a-Si-Al-O-N (cation ratio Si:Al = 92:8, N/(N+O) = 0.62) by ML-r2SCAN+rVV10 (remark: a learned potential made the glass) → Young's modulus E 193 GPa
a-Ge–As–Te (24 at.% Ge, 34 at.% As and 42 at.% Te) by ML-r2SCAN+rVV10 (remark: a learned potential made the glass) → Young's modulus E 24.3 GPa
a-TaLaO<sub>x</sub> (Ta:La = 76:24) by ML-r2SCAN+rVV10 (remark: a learned potential made the glass) → Young's modulus E 86 GPa
a-Ta<sub>0.71</sub>Hf<sub>0.17</sub>Si<sub>0.07</sub>Ge<sub>0.05</sub>O<sub>x</sub> by ML-r2SCAN+rVV10 (remark: a learned potential made the glass) → Young's modulus E 94 GPa
a-Si-Sr-O-N (cation ratio Si:Sr = 85:15, N/(N+O) = 0.3) by ML-r2SCAN+rVV10 (remark: a learned potential made the glass) → Young's modulus E 99 GPa
a-Ta<sub>0.48</sub>B<sub>0.32</sub>Ti<sub>0.2</sub>O<sub>x</sub> by ML-r2SCAN+rVV10 (remark: a learned potential made the glass) → Young's modulus E 81 GPa
a-La–As–Se (32 at.% La, 37 at.% As and 31 at.% Se) by ML-r2SCAN+rVV10 (remark: a learned potential made the glass) → Young's modulus E 44.8 GPa
a-Ba–Ge–As–Se (22 at.% Ba, 25 at.% Ge, 28 at.% As and 25 at.% Se) by ML-r2SCAN+rVV10 (remark: a learned potential made the glass) → Young's modulus E 30.1 GPa
a-Al-Mg-O-N (cation ratio Al:Mg = 68:32, N/(N+O) = 0.4) by ML-r2SCAN+rVV10 (remark: a learned potential made the glass) → Young's modulus E 167 GPa
a-Si<sub>0.53</sub>B<sub>0.31</sub>Ti<sub>0.16</sub>O<sub>x</sub> by ML-r2SCAN+rVV10 (remark: a learned potential made the glass) → Young's modulus E 49.1 GPa
amorphous Ge32In26C42 by ML-r2SCAN+rVV10 (remark: a learned potential made the glass) → Young's modulus E 84 GPa
amorphous Al47Fe42Nb11 oxide by ML-r2SCAN+rVV10 (remark: a learned potential made the glass) → Young's modulus E 122 GPa
amorphous Si46Mg32P22 oxide by ML-r2SCAN+rVV10 (remark: a learned potential made the glass) → Young's modulus E 71 GPa
amorphous B87Ge13 by ML-DFT-r2SCAN (remark: a learned potential made the glass; the modulus is about 15% above a fully relaxed glass's) → Young's modulus E 189 GPa
a-W<sub>0.45</sub>Al<sub>0.29</sub>Na<sub>0.26</sub>O<sub>x</sub> by ML-r2SCAN+rVV10 (remark: a learned potential made the glass) → Young's modulus E 43.5 GPa
a-Si–B–P–H (34 at.% Si, 12 at.% B, 32 at.% P and 22 at.% H, 2.658 g/cc) by ML-r2SCAN+rVV10 (remark: a learned potential made the glass) → Young's modulus E 133 GPa
a-Ge–Te–Se (4 at.% Ge, 70 at.% Te and 26 at.% Se) by ML-r2SCAN+rVV10 (remark: a learned potential made the glass) → Young's modulus E 17.8 GPa
a-In<sub>0.32</sub>Sr<sub>0.26</sub>Si<sub>0.24</sub>Zn<sub>0.18</sub>O<sub>x</sub> by ML-r2SCAN+rVV10 (remark: a learned potential made the glass) → Young's modulus E 76 GPa
a-HfSiZrO<sub>x</sub> (Hf:Si:Zr = 75:15:10) by ML-r2SCAN+rVV10 (remark: a learned potential made the glass) → Young's modulus E 135 GPa
amorphous Sb54In26Se20 by ML-r2SCAN+rVV10 (remark: a learned potential made the glass) → Young's modulus E 35.7 GPa
a-Al-Hf-Ta-O-N (cation ratio Al:Hf:Ta = 46:37:17, N/(N+O) = 0.29) by ML-r2SCAN+rVV10 (remark: a learned potential made the glass) → Young's modulus E 159 GPa
amorphous Ge25S57Te18 by ML-r2SCAN+rVV10 (remark: a learned potential made the glass) → Young's modulus E 15.0 GPa
a-Bi–C (33 at.% Bi and 67 at.% C, 1.357 g/cc) by ML-r2SCAN+rVV10 (remark: a learned potential made the glass) → Young's modulus E 38.0 GPa
a-Ta<sub>0.48</sub>Al<sub>0.39</sub>P<sub>0.13</sub>O<sub>x</sub> by ML-r2SCAN+rVV10 (remark: a learned potential made the glass) → Young's modulus E 90 GPa